Within ML-r²SCAN, the (116) surface of Hf2ZnN in Cmcm is found to have a work function of 3.65 eV.
Within ML-HSE06, interstitial S in SmCd4AgTeS5 in Ima2 (remark: further charges may be stable; 4f levels left out) is found to have a transition level above valence band (+1/0) of 0.22 eV.
iron-boron-phosphorus glass (93 at.% Fe, 5 at.% B and 2 at.% P) was studied in ML-r²SCAN (remark: a learned potential made the glass), where its formation energy equals 0.09 eV/atom.
Within an ML model of the study of a defect (r²SCAN, against HSE06's band edges), interstitial H in Na3Sn2Ge3P6 in I-43m (remark: further charges may be stable) is found to have a defect's formation energy in mid-gap, under the growth that favours it of 1.32 eV.
The (01-17) face of VAlSi14C16 in P3m1 was studied in an ML model of the study of adsorption in HSE06 (starting from r²SCAN's structures), where its adsorption energy of O by HSE06 equals -0.27 eV.
the Al (111)/VSi-terminated V3Si (001) interface was studied in ML-r²SCAN+rVV10 (remark: this method failed a lab check), where its work of separation equals 3.32 J/m².
Within ML-r²SCAN, the (201) face of Mn6FeGa in Pm-3 is found to have a work function of 4.26 eV.
Within ML-r²SCAN, largely disordered Ti3Sc/a-Al2O3 (remark: a learned potential made the glass) is found to have a unrelaxed work of separation of 4.66 J/m².
Within ML-r²SCAN+rVV10, amorphous Pd51W49 oxide (remark: a learned potential made the glass) is found to have a Young's modulus of 47.0 GPa.
Within ML-r²SCAN, the YAg/AlGaN2 (0001) metal-semiconductor junction is found to have an interface energy of 0.00 J/m².
Within ML-r²SCAN, the (100) face of BaSr4ZnGa3Ni5 in P2/m is found to have a surface energy of 0.56 J/m2.
Within ML-r²SCAN+rVV10, Mo(110) on ZrO2(101) (tetragonal zirconia structure) (remark: this method failed a lab check) is found to have a work of separation of 1.90 J/m².